| formula | space group | case | functional | remark | result |
|---|---|---|---|---|---|
| Al₃V₈Ni₃Ge₇ (aluminum vanadium nickel germanide) | P4mm | - | ML-DFT-r2SCAN | - | bulk modulus B 153 GPa |
| MgCdGe₂P₄ | I4̄ | nitrogen-for-phosphorus substitution | an ML model of the study of a defect (r2SCAN, against HSE06's band edges) | further charges may be stable | formation energy of the defect with the Fermi level at mid-gap, under growth conditions that favour it 1.81 eV |
| (110) BaGa₂TeO₆ surface | P4̄2₁m | - | ML-r2SCAN+U+rVV10 | - | specific surface energy 0.94 J m-2 |
| LaPd2Sn | Fm-3m | - | ML-PBEsol + spin-orbit coupling | - | room-temperature resistivity 130 micro-ohm cm |
| YGa contact on InAlAs₂(110) | - | - | ML-DFT-r2SCAN | - | interfacial energy -0.70 J m-2 |
| Ba₃Sc₂WO₉ (barium scandium tungsten oxide) | Immm | - | ML-DFT-r2SCAN | - | static εr 36.1 |
| Pt₂Si contact on CdSe(0001̄) | - | - | ML-DFT-r2SCAN | - | interfacial energy 1.10 J m-2 |
| Mg₀.₅Cd₀.₅Se/In₀.₆₂₅Al₀.₃₇₅As₀.₈₇₅P₀.₁₂₅ heterojunction, pseudomorphic on In₀.₆₂₅Al₀.₃₇₅As(001) | - | - | ML-HSE06 + spin-orbit coupling | this method failed a lab check | conduction band discontinuity ΔEc (positive if higher in In₀.₆₂₅Al₀.₃₇₅As₀.₈₇₅P₀.₁₂₅) -0.06 eV |
| amorphous Zn49Sn39Sc12 oxide | - | - | ML-r2SCAN+rVV10 | a learned potential made the glass | formation energy per atom -1.93 eV/atom |
| CuSiO3 | R-3 | (10-11) surface, from the bulk band edges | ML-DFT-HSE06 | - | ionization potential 7.85 eV |
| ScAlTiO₅ (scandium aluminum titanium oxide) | C2/c | aluminum antisite on the scandium site | ML-r2SCAN with HSE06 band edges | further charges may be stable | (0/+1) thermodynamic transition level above the valence band edge 1.11 eV |
| P31c Si₃N₄(101̄0)/R3m BaTiS₃(112̄0) heterostructure | - | - | ML-r2SCAN+rVV10 with HSE06 band edges | - | valence band discontinuity ΔEv (positive if higher in Si₃N₄) -0.13 eV |
| Ca₂Si (calcium silicide) | Pnma | indium-for-calcium substitution, in the growth regime where the defect forms most readily | ML-r2SCAN with HSE06 band edges | further charges may be stable | E_form (EF at midgap) 0.82 eV |
| La6Ni2Ge12Pd6Pt3N | Pmmm | - | ML-DFT-r2SCAN | - | estimated VBM–CBM gap 0.00 eV |
| I4/mcm Ta₂Si(101)/I4/mcm TlSe(211) | - | - | ML-r2SCAN+rVV10 | this method failed a lab check | work of separation (WoS) 2.46 J m-2 |
| β-In₀.₅Al₁.₅O₃/β-Ga₁.₅Al₀.₅O₃ heterojunction, pseudomorphic on β-Al₁.₂₅Ga₀.₇₅O₃(010) | - | - | an ML model of a dielectric-dependent hybrid + spin-orbit coupling | this method failed a lab check | valence band discontinuity ΔEv (positive if higher in β-Al₁.₅In₀.₅O₃) -0.26 eV |
| Li in the Rh matrix (T = 550 K) | - | - | ML-DFT-r2SCAN | - | GB segregation free energy -0.28 eV |
| amorphous 82.4GeO₂-10.6Al₂O₃-5.3B₂O₃-1.8P₂O₅ (mol%) | - | - | ML-r2SCAN+rVV10 | a learned potential made the glass | ρ 3.42 g/cm3 |
| ML Bi₂Se₃ supported on TaSe₂ | - | - | ML-r2SCAN+rVV10 | - | Wad (unrelaxed) 0.26 J m-2 |
| K₄CaBr₆ (potassium calcium bromide) | R3̄c | (112̄0) face | ML-r2SCAN+rVV10 | - | ionization potential 6.20 eV |
| Mg₂In₂S₅ (magnesium indium sulfide) | P3̄m1 | (202̄1) face, from the bulk band edges | ML-DFT-r2SCAN | - | ionization potential 5.86 eV |
| Mn-Rh-Ga-Al compound MnRh₂Ga₂Al₂ | P4mm | - | ML-DFT-r2SCAN | - | ωp 3.77 eV |
| Ti3Co20B6 | Fm-3m | - | ML-DFT-r2SCAN | - | G-modulus 117 GPa |
| Tl₃SbS₄ | P1̄ | - | ML-DFT-r2SCAN | - | electronic dielectric permittivity εel (r2SCAN meta-GGA) 7.32 |